Task: estimate the ML-r²SCAN result for NiAuSe2 (space group R-3m).
Answer: visible light transmittance of a 10 nm film 37 %

Task: estimate the ML-r²SCAN result for CoAgMg2 (space group P63/m).
Answer: visible light transmittance of a 10 nm film 25 %

Q: What does ML-r²SCAN give for Ta2V3Si (space group P6_3/mmc, No. 194)?
A: The visible light transmittance of a 10 nm film is 17 %.

Task: estimate the ML-r2SCAN+rVV10 result for AgZn3Bi (space group P2_1/m, No. 11).
Answer: visible light transmittance of a 10 nm film 14 %

Q: What does ML-r²SCAN give for Sc12Ag2Ge7Bi2Se12 (space group P4/mmm)?
A: The visible light transmittance of a 10 nm film is 33 %.

Q: What does ML-r²SCAN give for Sr4Bi4SbPd6 (space group I41/amd)?
A: The visible light transmittance of a 10 nm film is 43 %.

Q: What does ML-r²SCAN give for Sr2Co2Zn (space group Cm, No. 8)?
A: The visible light transmittance of a 10 nm film is 32 %.

Q: What does ML-r2SCAN+rVV10 give for La5BiIn4 (space group Immm, No. 71)?
A: The visible light transmittance of a 10 nm film is 24 %.